Surrogate-model predictions

When Be migration by the interstitial mechanism in YF3 [Pnma] (orthorhombic, charge +2) is calculated with estimated HSE06, the migration barrier is 0.81 eV. When As interstitial with charge 0 in Si2N2O (orthorhombic) is calculated with ML-estimated r2SCAN, the activation energy for migration is 0.81 eV.